Estimated by a model fitted to DFT

Within estimated HSE06, a copper interstitial beside a scandium atom occupying a silicon site in α-quartz SiO2 is found to have a complex binding energy for total charge -2 of -0.11 eV. A complex of magnesium replacing a germanium atom and a P_Si substitution in zinc-blende SiGe (an ordered alloy) was studied in estimated HSE06 (remark: shallow levels aren't counted), where its E(+1/-1) − E_VBM equals 0.04 eV.